Surrogate-model predictions

Task: estimate the ML-estimated r²SCAN+rVV10 result for a monoclinic TiO (20-1)/β-Co (111) stack.
Answer: work of separation 3.49 J/m²

Task: estimate the ML-estimated r²SCAN+rVV10 result for a hexagonal Ti2AlC (0001)/cubic PtSn2 (110) stack.
Answer: work of separation 3.47 J/m²

Q: What does ML-estimated r²SCAN+rVV10 give for a cubic Ir (110)/hexagonal Zr (10-10) stack?
A: The work of separation is 6.42 J/m².

Q: What does ML-estimated r²SCAN+rVV10 give for a tetragonal Co2B (211)/hexagonal CuS (0001) stack?
A: The work of separation is 2.47 J/m².

Q: What does ML-estimated r²SCAN+rVV10 give for a tetragonal NbAs (103)/cubic Ba3SnO (111) stack?
A: The work of separation is 1.67 J/m².

Q: What does ML-estimated r²SCAN+rVV10 give for a cubic CuI (110)/cubic Cs2GeF6 (110) stack?
A: The work of separation is 0.21 J/m².

Q: What does ML-estimated r²SCAN+rVV10 give for a cubic ZrMo2 (100)/cubic ScNiSb (100) stack (remark: this method failed a lab check: work of separation)?
A: The work of separation is 2.9 J/m².

Task: estimate the ML-estimated r²SCAN+rVV10 result for an orthorhombic PdGe (101)/hexagonal VP (10-10) stack.
Answer: work of separation 2.02 J/m²

Task: estimate the ML-estimated r²SCAN+rVV10 result for a tetragonal MoSi2 (001)/rhombohedral IrF3 (10-14) stack (remark: this method failed a lab check: work of separation).
Answer: work of separation 3.32 J/m²

Q: What does ML-estimated r²SCAN+rVV10 give for an AlB2-type YbSi2 (11-20)/cubic GaAs (111)B stack (remark: this method failed a lab check: work of separation)?
A: The work of separation is 1.61 J/m².

Q: What does ML-estimated r²SCAN+rVV10 give for a monoclinic VS4 (11-1)/rhombohedral RbHoS2 (10-14) stack?
A: The work of separation is 0.34 J/m².

Task: estimate the ML-estimated r²SCAN+rVV10 result for a tetragonal TaMoN (001)/cubic LaP (100) stack (remark: this method failed a lab check: work of separation).
Answer: work of separation 1.33 J/m²